Surrogate-model predictions

Crystal	Functional	Ideal work of separation (W$_{sep}$) [J/m²]
film of cubic ZrB$_{12}$(100) on WC-type ZrTe(10-10)	surrogate r²SCAN+rVV10	0.85